Machine-learning estimates, not calculations

- antiferrodistortive SrTiO3, La substituting for Ti in the first coordination shell of Be at a site normally held by Ti: estimated HSE06 (remark: shallow levels aren't counted) thermodynamic +1/0 level above the valence band 0.63 eV
- monoclinic HfO2, nearest-neighbor pair of a beryllium atom at an interstitial site and yttrium on the hafnium site: ML-predicted HSE06 (remark: shallow levels aren't counted) ε(+1/-1) − E_V 4.58 eV